# Output of a DFT surrogate for known or invented materials

cubic PdSbCu(210) slab (#198); ML-r²SCAN; work function 4.64 eV
monoclinic Sn<sub>2</sub>RuFe(10-1) slab (#10); ML-PBEsol; work function 4.46 eV
orthorhombic BiZn<sub>3</sub>K(110) slab (#63); ML-r2SCAN+rVV10; work function 3.36 eV
monoclinic Al<sub>4</sub>Ga<sub>2</sub>Zn<sub>5</sub>(20-1) slab (#12); ML-r²SCAN; work function 4.21 eV